{"formula": "WIr₃/β-Ga₂O₃(010) interface", "xc": "ML-r2SCAN meta-GGA", "interfacial energy γ [J m⁻²]": 2.61}
{"formula": "intermetallic Co₈Al₇In₃", "sg": "Cmmm, No. 65", "xc": "ML-vdW-DF-cx", "formation energy from the elements [eV/atom]": -0.38}
{"formula": "interface of InGaP (In fraction 0.75) with InAlAs (In fraction 0.375) grown on In₀.₂₅Al₀.₇₅As(001)", "xc": "ML-HSE06 + spin-orbit coupling", "remark": "this method failed a lab check", "conduction band discontinuity ΔE_c (positive if higher in the second layer) [eV]": 0.37}
{"formula": "intermetallic Sr₆Zn₃Ga₉Cu", "sg": "Cmmm, No. 65", "case": "(021) surface", "xc": "ML-r2SCAN meta-GGA", "work function Φ [eV]": 3.11}